Rough figures, taken from calculations and perturbed at random.

For the junction between MgSe₀.₁₂₅Te₀.₈₇₅ and CdTe grown on CdTe(001), the approximate HSE06 with spin–orbit coupling conduction-band edge of the second layer above that of the first layer is -0.69 eV.
Next is the junction between Ge and In₀.₂₅Al₀.₇₅As₀.₃₇₅P₀.₆₂₅ grown on Ge(110) (remark: this method failed a lab check: barrier for electrons), where approximate HSE06 with spin–orbit coupling puts the conduction-band edge of the second layer above that of the first layer at about 0.20 eV.
The table lists the approximate HSE06 with spin–orbit coupling conduction-band edge of the second layer above that of the first layer for the junction between In₀.₀₆₂₅Ga₀.₉₃₇₅As₀.₁₂₅Sb₀.₈₇₅ and InAs grown on InAs(001) as -0.95 eV.
The conduction-band edge of the second layer above that of the first layer that approximate dielectric-dependent hybrid with spin–orbit coupling assigns to the junction between PbHfO₃ and BiScO₃ grown on BaSnO₃(001) (remark: this method failed a lab check: barrier for electrons) is 0.04 eV.
In approximate HSE06 with spin–orbit coupling, the conduction-band edge of the second layer above that of the first layer associated with the junction between Ge and Si₀.₂₈₁₂₅Ge₀.₆₅₆₂₅Sn₀.₀₆₂₅ grown on Ge(001) is about -0.1 eV.
We report the approximate HSE06 with spin–orbit coupling conduction-band edge of the second layer above that of the first layer for GaAs0.1875Sb0.8125/In0.1875Al0.8125Sb on GaSb(110) as 0.62 eV.
The conduction-band edge of the second layer above that of the first layer that approximate HSE06 with spin–orbit coupling assigns to the junction between Ge and Si grown on Si₀.₉₆₈₇₅Ge₀.₀₃₁₂₅(001) is -0.4 eV.
